Surrogate-model predictions

BaTe (100) grown on Ba3GeO (010) by surrogate r2SCAN+rVV10 => work per unit area to separate the interface into two free surfaces 0.6 J/m^2
Fm-3m TiN(100) on I-4 BPO4(100) by surrogate r2SCAN+rVV10 (remark: this method failed a lab check: work of separation) => work per unit area to separate the interface into two free surfaces 0.6 J/m^2
Mo5Si3 (110) grown on AgCuS (001) by surrogate r2SCAN+rVV10 (remark: this method failed a lab check: work of separation) => work per unit area to separate the interface into two free surfaces 2.9 J/m^2
LuPd (110) grown on Fe3C (010) by surrogate r2SCAN+rVV10 => work per unit area to separate the interface into two free surfaces 3 J/m^2
Pnma GdAlO3(001) on F-43m ZnTe(110) by surrogate r2SCAN+rVV10 => work per unit area to separate the interface into two free surfaces 0.6 J/m^2
TbZn (110) grown on KTbS2 (0001) by surrogate r2SCAN+rVV10 (remark: this method failed a lab check: work of separation) => work per unit area to separate the interface into two free surfaces 0.4 J/m^2
Im-3m Cs(100) on P63/mcm Zr5Al3C(10-10) by surrogate r2SCAN+rVV10 => work per unit area to separate the interface into two free surfaces 0.9 J/m^2
IrO2 (100) grown on RbDyS2 (10-14) by surrogate r2SCAN+rVV10 (remark: this method failed a lab check: work of separation) => work per unit area to separate the interface into two free surfaces 1.5 J/m^2